# A fitted model's guesses for materials that may not exist (not first-principles results)

ML-r²SCAN predicts that Ta3Cr/a-ZrO2 (remark: a learned potential made the glass; this method failed a lab check) has an effective work function of 3.9 eV.
ML-r²SCAN gives crystalline Ti3Nb/a-Al2O3, with 4.5 O/nm² at the interface (remark: a learned potential made the glass; this method failed a lab check) an effective work function of 3.8 eV.
ML-r²SCAN gives largely disordered AlY/a-ZrO2 (remark: a learned potential made the glass; this method failed a lab check) an effective work function of 3.5 eV.
ML-r²SCAN gives SnTa/a-SiO2 (remark: a learned potential made the glass; this method failed a lab check) an effective work function of 4.5 eV.
ML-r²SCAN gives crystalline CrZr on amorphous ZrO2 with 2 O/nm² between them (remark: a learned potential made the glass; this method failed a lab check) an effective work function of 3.5 eV.
ML-r²SCAN gives crystalline TaWN2/a-HfO2 (remark: a learned potential made the glass; this method failed a lab check) an effective work function of 4.6 eV.
ML-r²SCAN predicts that LaNi/a-SiO2 (remark: a learned potential made the glass; this method failed a lab check) has an effective work function of 3.0 eV.
ML-r²SCAN gives La3Cr/a-SiO2 (remark: a learned potential made the glass; this method failed a lab check) an effective work function of 3.1 eV.
ML-r²SCAN predicts that crystalline Ru3W on amorphous ZrO2 (remark: a learned potential made the glass; this method failed a lab check) has an effective work function of 4.3 eV.
ML-r²SCAN predicts that crystalline HfTaN2/a-Al2O3 (remark: a learned potential made the glass; this method failed a lab check) has an effective work function of 4.6 eV.
ML-r²SCAN predicts that crystalline NiW/a-SiO2 (remark: a learned potential made the glass; this method failed a lab check) has an effective work function of 4.4 eV.
ML-r²SCAN gives GaPb/a-Al2O3 (remark: a learned potential made the glass; this method failed a lab check) an effective work function of 4.1 eV.
ML-r²SCAN gives CaIn on amorphous ZrO2 with 7 O/nm² between them (remark: a learned potential made the glass; this method failed a lab check) an effective work function of 3.8 eV.
ML-r²SCAN gives ScTi on amorphous SiO2 (remark: a learned potential made the glass; this method failed a lab check) an effective work function of 3.3 eV.
ML-r²SCAN predicts that V3Cr/a-Al2O3, with 4.5 O/nm² at the interface (remark: a learned potential made the glass; this method failed a lab check) has an effective work function of 4.1 eV.
ML-r²SCAN predicts that Fe3Al/a-ZrO2 (remark: a learned potential made the glass; this method failed a lab check) has an effective work function of 4.0 eV.
ML-r²SCAN gives crystalline W3Pt/a-ZrO2 (remark: a learned potential made the glass; this method failed a lab check) an effective work function of 4.2 eV.
ML-r²SCAN predicts that BiCa/a-HfSiO4, with 4.5 O/nm² at the interface (remark: a learned potential made the glass; this method failed a lab check) has an effective work function of 4.2 eV.
ML-r²SCAN predicts that Au3Ba/a-HfO2, with 7 O/nm² at the interface (remark: a learned potential made the glass; this method failed a lab check) has an effective work function of 4.7 eV.
ML-r²SCAN predicts that Pb3W/a-SiO2 (remark: a learned potential made the glass; this method failed a lab check) has an effective work function of 3.9 eV.
ML-r²SCAN predicts that IrRu/a-Al2O3, with 2 O/nm² at the interface (remark: a learned potential made the glass; this method failed a lab check) has an effective work function of 5.1 eV.
ML-r²SCAN predicts that Nb3Fe/a-ZrO2 (remark: a learned potential made the glass; this method failed a lab check) has an effective work function of 3.9 eV.
ML-r²SCAN gives crystalline Ru3Pt/a-SiO2 (remark: a learned potential made the glass; this method failed a lab check) an effective work function of 4.9 eV.
ML-r²SCAN predicts that Cd3Ta/a-HfO2, with 2 O/nm² at the interface (remark: a learned potential made the glass; this method failed a lab check) has an effective work function of 4.1 eV.
ML-r²SCAN gives Co3Mn/a-HfO2 (remark: a learned potential made the glass; this method failed a lab check) an effective work function of 4.2 eV.
ML-r²SCAN predicts that AuRu/a-ZrO2 (remark: a learned potential made the glass; this method failed a lab check) has an effective work function of 4.7 eV.
ML-r²SCAN gives LaSr on amorphous ZrO2 with 7 O/nm² between them (remark: a learned potential made the glass; this method failed a lab check) an effective work function of 3.5 eV.
ML-r²SCAN gives largely disordered La3Ru/a-ZrO2 (remark: a learned potential made the glass; this method failed a lab check) an effective work function of 3.5 eV.
ML-r²SCAN gives Zr3Be/a-HfO2 (remark: a learned potential made the glass; this method failed a lab check) an effective work function of 3.5 eV.
ML-r²SCAN gives W3N/a-ZrO2 (remark: a learned potential made the glass; this method failed a lab check) an effective work function of 4.0 eV.
ML-r²SCAN predicts that crystalline Ti3Ta/a-HfO2, with 7 O/nm² at the interface (remark: a learned potential made the glass; this method failed a lab check) has an effective work function of 3.8 eV.
ML-r²SCAN predicts that Ti3Ba on amorphous HfO2 with 2 O/nm² between them (remark: a learned potential made the glass; this method failed a lab check) has an effective work function of 3.3 eV.